Crystal	Space group	System	Theory	Remark	Result
single-layer GaS in contact with ZrSiSe	-	-	ML-r2SCAN+rVV10 with HSE06 band edges	this method failed a lab check	electron barrier 1.4 eV
Mg2MnSiO5	Ima2	-	ML-r2SCAN+U	without LO-TO splitting	top optical phonon 973 cm⁻¹
rhombohedral KYS2	#166	-	ML-r2SCAN and r2SCAN+rVV10	-	static permittivity 11
glassy Al23Si15.6La2.5O38.3N20.6	-	-	ML-r²SCAN	a learned potential made the glass	formation energy -2.4 eV/atom
Ti-ended orthorhombic perovskite-type CaTiO3(010)/Cu(001) interface	-	-	ML-r2SCAN+rVV10 with HSE06 band edges	-	electron barrier 0.4 eV
zirconium in hexagonal close-packed cobalt at 800 K	-	-	ML-r²SCAN	-	free energy of segregation to grain boundaries -0.9 eV
monoclinic C4H5N3S	#14	-	ML-r2SCAN+rVV10	-	bulk modulus 14 GPa
zircon-type ScPO4(100)/CuZn(110) interface	-	-	ML-r2SCAN+rVV10	this method failed a lab check	work of separation 0.6 J/m²
cubic strontium monosilicide	#225	-	ML-PBEsol+SOC	-	resistivity at 300 K 54 μΩ cm
tetragonal HfMg2Si2	#139	neutral silicon monovacancy, Si-rich	ML-r²SCAN	-	defect formation energy 1.3 eV
fcc germanium	-	isolated Ir impurity	ML-r²SCAN	-	heat of solution from its element -0.1 eV
amorphous In40Hf37Si15Ge8 oxide	-	-	ML-r2SCAN+rVV10	a learned potential made the glass	formation energy -2.7 eV/atom
monoclinic Ra2MgSi2O7	#15	-	ML-r2SCAN+rVV10	-	energy of formation -3.2 eV per atom
tetragonal Ta2B(101)/hexagonal Mg(0001) interface, coincidence cell 2	-	-	ML-r2SCAN+rVV10	this method failed a lab check	work of separation 2.5 J/m²
lithium niobate-type LiTaO3(11−20)/NiAl(110) interface	-	-	ML-r2SCAN+rVV10	this method failed a lab check	work of separation 1.3 J/m²
Pnma CaSc2O4(001) on Pm-3m SrTiO3(100)	-	-	ML-r2SCAN+rVV10 with HSE06 band edges	-	valence offset (film less substrate) -0.1 eV
Cs3Bi2Br9	P-3m1	Sn on Bi's site	ML-HSE06	further charges may be stable	transition level above valence band (0/-1) 1.7 eV
orthorhombic SrPtP2O7	#74	-	ML-r²SCAN	-	hole mass 0.8 m_e
Lu5Si3/Ga2AsSb(001) Schottky contact	-	-	ML-r²SCAN	-	interface energy -0.4 J/m²
orthorhombic Tb4N2Te3	#52	-	ML-r2SCAN+rVV10	-	mean electron mass 1.1 electron masses
orthorhombic Y3O4Cl	#63	chlorine self-interstitial	ML-r2SCAN with HSE06 band edges	further charges may be stable	transition level above valence band (+1/0) 1.3 eV
monoclinic NiRh3B2	#12	(20-1)-oriented surface	ML-RPBE	-	adsorption energy of O by RPBE 0.0 eV
tetragonal zinc tin phosphide	#122	(110)-oriented surface, from the bulk band edges	ML-r2SCAN+rVV10	-	ionization potential 5.3 eV
melt-quenched amorphous iron-tungsten-nickel-boron (73 at.% Fe, 8 at.% W, 7 at.% Ni and 12 at.% B)	-	-	ML-r²SCAN	a learned potential made the glass	formation energy 0.1 eV/atom